Estimates, from a fitted model

# ML-estimated thermal conductivity κ [W m⁻¹ K⁻¹]; ML-estimated volume per atom [Å³]
Yb3SnSb3Se6O5 is 1.1, 20.5
Mg6Zr4WS16 is 1.6, 19.89
NaI0.75Cl0.25 is 1.4, 31.2
SrBrPbBiS3 is 0.60, 27.2
Sc6Pb2S11 is 1.6, 21.4
TiRuSb is 12, 18.84
ZrAs1.272F0.318Se0.39 is 3.8, 19.28
TlKTe2 is 0.63, 35.0